ML-r²SCAN gives amorphous W57Mo36Ta7 (remark: a learned potential made the glass) a mass density (ρ) of 15.37 g/cm3. ML-r²SCAN+rVV10 predicts that non-crystalline Al₀.₄₇Zn₀.₄₆Ba₀.₀₇O₀.₄₉₄N₀.₄₉₄ (remark: a learned potential made the glass) has a mass density (ρ) of 4.30 g/cm3.